Estimated by a model fitted to DFT

According to ML-DFT-HSE06, Sc on Hf's site next to Ta on Hf's site in HfO2 (Pca21) (remark: shallow levels aren't counted) has a (0/+) CTL above the VBM of 0.55 eV.